Estimates, from a fitted model

Columns: ML-estimated band gap [eV]; ML-estimated Debye temperature [kelvins]; ML-estimated volume per atom [Å³ per atom]; ML-estimated thermal conductivity [W/(m K)]; ML-estimated bulk modulus [GPa]
SrTa2P2O11: 4.0 420 13.8 2.46 71
TmSc(FeO3)2: 1.8 530 11.0 4.61 180
K5SiP3: 1.7 240 29 1.25 21.9
Si0.4Ge0.6O2: 6.3 440 12.9 8.7 48.4
Cs0.1Rb0.9CaBr3: 6.4 160 36 0.74 16.6
Al0.59Ga1.41O3: 5.5 630 9.9 9.8 193
LaEuV2O8: 3.0 380 14.1 3.76 115
Ag3PSe3: 2.0 130 23 0.313 30.0
Rb0.9LaTl0.1Te2: 2.3 160 40 1.00 24.7
Mg1.8Ca0.2Ge (space group Fm-3m): 0.61 460 22 3.29 53
Li4ZnInP3: 1.9 450 17.1 3.96 49.5
BaIn2Te4 (space group Fd-3m): 1.5 150 37 0.77 21.9
EuSe0.3S0.7: 1.8 260 28 2.56 57
NaF0.9As0.1: 5.0 430 14.1 2.89 40.2
CuTe4S: 0.53 180 27 0.96 31.9
In0.98AgSn0.02O2: 2.8 290 14.6 5.9 132
Gd2Ti2S7: 0.78 320 20 0.93 82
Dy0.23Lu0.77PO4: 8.3 480 11.8 6.2 159
RbSmO3: 4.1 290 17.3 1.58 71
Bi3GaSe6: 0.8 170 27 0.492 41.6
BaZrTe3: 0.35 180 33 0.53 42.2
MgGaBS4: 3.6 360 19.4 2.46 54
CaSbO2Br: 3.6 240 19.6 1.60 41.0
CaSm2FeO6: 1.4 430 12.5 2.43 143